{"formula": "AgScTe₂O₈", "sg": "C2/c", "xc": "ML-r²SCAN", "shear modulus [GPa]": 47.0}
{"formula": "Y4IrS3", "sg": "Pmm2", "xc": "ML-r²SCAN", "shear modulus [GPa]": 44.8}
{"formula": "Al₅CoO₈", "sg": "C2/m", "xc": "ML-r2SCAN+D4", "shear modulus [GPa]": 110}
{"formula": "Ca₆Ag₂SnTe₃", "sg": "C2/m", "xc": "ML-r2SCAN+rVV10", "shear modulus [GPa]": 20.2}